Under ambient conditions, BiBTeO6 has an ML-estimated energy gap of 2.72 eV.
Similarly, the ML-estimated E_g of BiAlTeBr4 is 1.37 eV.
The accepted ML-estimated bandgap of ordered In0.25Al0.75P is 2.5 eV.
Short answer: ML-estimated band gap of Zr0.97Sn0.03NCl is 2.36 eV.
At ambient conditions the ML-estimated band gap of AgCe2CsSe4 is 1.7 eV.
A: Bi0.95Sc0.05Br3 has an ML-estimated E_g of 2.71 electron-volts.
The ML-estimated forbidden gap associated with GaSi5AgSe12 is 2.28 eV.
Caption: Ta4Rb2O11 unit cell. ML-estimated band gap: 3.69 electron volts.